Estimates from a network trained on simulations for real and hypothetical materials:

Crystal & Space group & Theory & Result \\
\hline
Ti$_{2}$Co$_{2}$Pd & P4/mbm & ML-r²SCAN & plasma frequency 2.77 eV \\
YSr$_{2}$AsN & Cmcm & ML-r²SCAN & phonon-limited resistivity at 300 K 55 μΩ cm \\